Rough figures, taken from calculations and perturbed at random

[approximate HSE06] 4H-SiC, single O interstitial directly beside P substituting for Si: binding energy (positive if they attract) (between neutral defects) = 0.56 eV